We used a machine-learned model to estimate what the named method would give for every value below; these are not calculations or measurements. Some random noise has been added.

The ML-predicted HSE06 hybrid DFT pair binding energy for neutral defects (energy cost of separating the pair) for a pair made of As at a substitutional site and P at a substitutional site in diamond-cubic germanium (Fd-3m) is 0.37 eV.
Note that the ML-predicted r2SCAN+rVV10 relaxed separation work (lower of the values for leaving the impurity on the film or on the substrate) for the Sc(0001)/CrB-type VB(111) boundary decorated with chlorine at a coverage of 0.56 ML (remark: this method has passed no lab check, and failed one on pairs that react) is 2.32 J/m².
Our ML-predicted HSE06 hybrid DFT estimate of the complex binding energy (sum of the two neutral formation energies minus that of the neutral pair) for ML MoTe₂ with the Li_Te substitutional defect sitting right next to a single zirconium atom replacing Te is about 0.7 eV.
Property: trap binding energy (last interstitial only, all species neutral, positive if trapped); system: Si containing one chromium atom in an interstitial position attached to a monovacancy with one P substituted in its first shell; ML-predicted HSE06 hybrid DFT value: 2.92 eV.
For the relaxed interfacial work of separation for Mo(110) bonded to ZrO₂(001) (tetragonal zirconia type) with carbon at 4.4 atoms per nm² in between (remark: this method failed a lab check: a work of adhesion's change between two substrates), the ML-predicted r2SCAN+rVV10 value is 1.6 J/m².
We consider a complex of the boron interstitial and the molybdenum interstitial in quartz-type germanium oxide, for which the ML-predicted HSE06 hybrid DFT binding energy (positive if they attract) (between neutral defects) is 1.4 eV.
For the Ni(111)/Pt-terminated delafossite-type PtCoO₂(0001) interface with magnesium at 2.1 atoms per nm² (remark: this method has passed no lab check, and failed one on pairs that react), the ML-predicted r2SCAN+rVV10 relaxed work of adhesion is 4.29 J/m².
ML-predicted r2SCAN meta-GGA | a substitutional arsenic atom at the junction of MoNi₃ (relaxed from COD 1522820) and Si(110) (remark: an idealized interface) | dopant segregation energy (positive if the dopant prefers the semiconductor interior to every interface site) | -0.60 eV
Evaluating the E_b (neutral pair from neutral constituents, positive = bound) for an interstitial O atom next to Zn replacing Ge (O_{i}–Zn_{Ge}) in zinc-blende SiGe (F-43m, No. 216, ordered alloy structure) with ML-predicted HSE06 hybrid DFT gives about 0.9 eV.
In this work, the dopant segregation energy for one zinc atom in place of a host Si atom at the interface that Si(001) forms with a-Sc₀.₉Hf₀.₁O₁.₅₅ (remark: an idealized interface; a learned potential made the glass) at the ML-predicted r2SCAN meta-GGA level is -0.2 eV.
